A fitted model's guesses for materials that may not exist.

Li$_4$Be$_3$(AsO$_4$)$_3$Br [Ima2]
functional: ML-r²SCAN
electron polaron mass: 0.83 m_e